Throughout this document, values are a machine-learned model's estimates of what the named functional would produce, not calculations or measurements. Some random noise has been added.

With the ML-predicted HSE functional, the binding energy (positive if they attract) (between neutral defects) for P on W's site next to interstitial Na in 2H-WSe2 (P63/mmc) works out to 1.2 eV.
In ML-predicted r2SCAN+rVV10, the interfacial work of separation associated with the Re (0001)-on-monoclinic tungsten trioxide-type WO3 (010) interface carrying B at an areal density of 13.5 nm^-2 (remark: this method failed a lab check: a work of adhesion's change between two substrates) is 0.85 J/m2.
The interface segregation energy (lowest-energy interface site minus semiconductor bulk site) for a single B interstitial at the boundary between Si (001) and a film of Nb (remark: an idealized interface), according to ML-predicted r²SCAN, is -4.3 eV.
According to ML-predicted HSE, the E_bind (neutral pair from neutral constituents, energy released on pairing) for a complex of a Pt substitutional and a B interstitial in diamond-cubic Ge (Fd-3m) equals about 2.1 eV.
In this work, the interface segregation energy (referenced to the dopant inside the semiconductor, negative if the best interface site attracts it) for the Hf5Si3 (Mn5Si3 type)/Si (111) interface with Sb on the Si sublattice (remark: an idealized interface) at the ML-predicted r²SCAN level is -0.53 eV.
This section concerns a vacancy of Ge next to Ti on Ge's site in diamond-cubic Ge (Fd-3m), whose binding energy (positive if they attract) (between neutral defects) in ML-predicted HSE is 2.0 eV.
The complex binding energy (neutral defects, energy released on pairing) that ML-predicted HSE assigns to a defect pair of oxygen at an interstitial site and ruthenium at an interstitial site (O_i–Ru_i) in germanium is 0.24 eV.
The ML-predicted HSE value of the pair binding energy for neutral pair from neutral constituents (positive means attraction) for Ru on In's site next to interstitial Zn in bixbyite In2O3 (Ia-3) is about -0.22 eV.
Entry for the Zn_i-H_i complex in anatase titanium(IV) oxide (I4_1/amd): ML-predicted HSE Eb for neutral defects (positive = bound) = 0.6 eV.
Evaluating the interfacial segregation energy (energy at the preferred interface site, taking the semiconductor interior as zero) for Mg on a host lattice site sitting between the Zr5Te4 film and the Si (001) surface (remark: an idealized interface) with ML-predicted r²SCAN gives about -2.30 eV.
Next is interstitial Hf at the interface between Ti and Si (110) (remark: an idealized interface), where ML-predicted r²SCAN puts the segregation energy (minimum dopant energy over interface sites minus its energy within the semiconductor) at -2.4 eV.
Modelling α-MoB-type MoB (110) coated with Sn (100), with O at 10.7 atoms per nm² at the boundary (remark: not checked against measurements) with ML-predicted r²SCAN, one finds that the impurity-modified work of separation is about 0.55 J/m2.
The predicted work of separation after relaxation for the Ni (111)/rhombohedral trifluoride-type AlF3 (11-20) interface with 5.8e14 atoms/cm² of Al (remark: this method failed a lab check: a work of adhesion's change between two substrates), using ML-predicted r2SCAN+rVV10, is 0.92 J/m2.
Based on ML-predicted r²SCAN, the relaxed work of separation (cost per unit area of detaching the film, with the impurity on the more favourable face) for Au (001) bonded to Fe2P-type Pd2Si (0001) with P at 9.2 atoms per nm² in between (remark: not checked against measurements) is estimated at 1.2 J/m2.
With exchange and correlation described by ML-predicted r2SCAN+rVV10, the impurity-modified work of separation for the Au (111)/orthorhombic perovskite-type LaGaO3 (010) boundary decorated with H at 5.0 atoms per nm² (remark: this method failed a lab check: a work of adhesion's change between two substrates) is 0.41 J/m2.
For a system consisting of the S_Si substitutional defect at the boundary between SiGe (001) and a film of VSi2 (remark: an idealized interface), the ML-predicted r²SCAN minimum segregation energy (interface minus semiconductor interior, at the most favourable site) is -2.7 eV.
As for the Cl_O–Zr_Al pair in θ-alumina, the complex binding energy (neutral defects, energy cost of separating the pair) with ML-predicted HSE comes out at about 0.19 eV.
